Read every value below as a machine-learned estimate of what the stated method would give, not as a calculation or measurement. Some random noise has been added.

The ML-predicted HSE06 hybrid DFT value of the binding energy (positive if they attract) (between neutral defects) for an O–Ba defect pair (O_i–Ba_Si) in zinc-blende SiGe (F-43m, an ordered alloy) is 1.4 eV.
For the binding energy of the complex (energy released on pairing) for neutral defects of a chromium-on-silicon substitution next to a nitrogen-on-silicon substitution in zinc-blende Si0.5Ge0.5 (ordered arrangement of the alloy atoms), ML-predicted HSE06 hybrid DFT yields 1.3 eV.
For the Al_i defect added to a complex of one vacancy and two In on adjoining lattice sites in diamond-cubic germanium, the interstitial binding energy (relative to the existing neutral cluster and a distant neutral interstitial, positive if bound) expected from ML-predicted HSE06 hybrid DFT is about 3.54 eV.
According to ML-predicted HSE06 hybrid DFT, the Eb (energy released on pairing) for neutral pair from neutral constituents for the Sn_Si–Oᵢ complex in silicon equals 0.0 eV.
In ML-predicted HSE06 hybrid DFT, the pairing energy (neutral defects, energy cost of separating the pair) associated with the Auᵢ-Liᵢ associate in diamond cubic silicon (#227) is 0.7 eV.
Note that the ML-predicted HSE06 hybrid DFT binding energy of the complex for neutral defects (energy cost of separating the pair) for Se at the Ge position complexed with Ag at the Ge position (Se_Ge–Ag_Ge) in zincblende SiGe (alloy with ordered site occupancy) is 1.3 eV.
The incremental binding energy (separate cluster and interstitial minus the combined complex, all neutral) for one oxygen atom in an interstitial position bound to the Al4V complex in diamond-cubic Ge (Fd-3m), according to ML-predicted HSE06 hybrid DFT, is 4.6 eV.
For reference, the ML-predicted HSE06 hybrid DFT E$_{bind}$ (positive = bound) for neutral pair from neutral constituents for a nearest-neighbor Au$_\text{Si}$–Cu$_\text{Si}$ pair in Si is 0.8 eV.
In the case of the F_i defect trapped by a complex of one vacancy and two Sn on adjoining lattice sites in diamond cubic Si (Fd-3m) (remark: all defects neutral), the incremental interstitial binding energy from ML-predicted HSE06 hybrid DFT is about 2.70 eV.
The ML-predicted HSE06 hybrid DFT result for the interstitial trapping energy of the complex formed when the hafnium interstitial joins a vacancy whose nearest neighbours include four N in diamond cubic silicon (remark: all defects neutral) is 1.1 eV.
The predicted interstitial detachment energy (cost of moving the added interstitial far from the cluster, all species neutral) for interstitial chromium held at a vacant site bordered by four Ga in substitutional positions in diamond-cubic germanium (Fd-3m, #227), using ML-predicted HSE06 hybrid DFT, is 2.3 eV.
Here the incremental interstitial binding energy for elemental silicon-I containing a single titanium interstitial attached to a vacancy whose nearest neighbours include one Se (remark: all defects neutral) is given by ML-predicted HSE06 hybrid DFT as 2.5 eV.
For the chlorine interstitial held at the Te2V cluster in Si-I, the interstitial trapping energy (energy before capture minus energy after, neutral charge states throughout) expected from ML-predicted HSE06 hybrid DFT is 3.29 eV.
